# Neural-network predictions for real and hypothetical materials (not calculations)

| formula | space group | case | method | remark | result |
|---|---|---|---|---|---|
| MgPd5 | R32, rhombohedral | (10-14) facet | ML-r2SCAN | - | work function 4.7 eV |
| CaCrAs2O7 | P21/c, monoclinic | - | ML-r2SCAN+U | - | predicted energy band gap 1.6 eV |
| EuPbI4 | P2/c, monoclinic | - | ML-HSE06 | - | predicted energy band gap 2.7 eV |
| Y3Ni7As4 | C2/m | - | ML-PBEsol with spin–orbit coupling | - | bulk resistivity at room temperature 79 μΩ-cm |
| TiAl2/InAs(100) stack | - | - | ML-r2SCAN with HSE06 band edges | this method failed a lab check | φBn -0.5 eV |
| Tl(0001) on top of ReB2(10−10) | - | - | ML-r2SCAN+rVV10 | this method failed a lab check | work of interfacial separation per unit area 1.9 J m-2 |
| Rb3CoBr5 | P21, monoclinic | - | ML-r2SCAN+U+rVV10 | without LO-TO splitting | highest optical phonon frequency at Γ 231 cm^-1 |
| BaSr2Ti2GeO9 | P4/mmm, tetragonal | (001) facet | ML-r2SCAN+rVV10 | - | valence band maximum below the vacuum level 4.5 eV |